Calculated results with some random noise added

According to approximate HSE06, Nb on the Zr sublattice and the Ga_Zr substitutional defect on neighbouring sites in monoclinic ZrO2 in P21/c (remark: the host may rearrange around Ga_Zr–Nb_Zr(+2); the host may rearrange around Ga_Zr(+1)) has a binding energy (positive if they attract) (Ga_Zr(+1) + Nb_Zr(+1) → Ga_Zr–Nb_Zr(+2)) of -0.26 eV.